Estimates, from a fitted model

For each compound: ML-estimated thermal conductivity k [W/(m K)]; ML-estimated modulus of compression [GPa]; ML-estimated enthalpy of formation [eV/atom]
Zn(AsH3)BaO3 [Pna21] is 1.4 33 -1.5
GaMg₂B₀.₉₆N₀.₀₄O₅ is 5.4 150 -2.8
KBa₂NF₂ is 0.8 42 -2.3
SbH₈C₂N₄O₄F is 1.0 19 -0.70
GaGeTe3 is 1.0 35 -0.27
YbMn₂Bi₂ is 2.9 39 -0.36
Ga₃Al₅S₁₂ [Ia-3d, No. 230] is 2.5 72 -1.2
PrCo4P12 is 8.0 150 -0.59
Zr₀.₆₃Ti₀.₃₇CoSb is 12 130 -0.73
Tl₃Mo₂PSe₇ is 0.64 28 -0.45
BiLaNi is 1.8 72 -0.80
Yb3SiCu7 is 22 90 -0.31
Rb₃Bi₂F₆Cl₃ [P-3m1, No. 164] is 0.55 25 -2.3
CuCo1.32Sn0.68S4 [Fd-3m] is 2.3 90 -0.52
InNiN is 23 150 -0.07
La₃EuTa₃NiO₁₄ is 1.9 160 -3.3
Tb4C9S19 is 1.6 29 -0.62
MnSi₂ is 10 150 -0.28
Sr3Ag6As4S12 is 0.44 39 -0.70
NbSeSi is 14 61 -0.80
CuCo₀.₂₈Sn₁.₇₂S₄ is 1.2 65 -0.50
Li2LuAlF8 is 3.3 80 -3.9
Pr₂ZnTe₄ is 1.0 44 -1.4
Cr₂As₃H₁₂N₃O₁₂ is 1.7 31 -1.0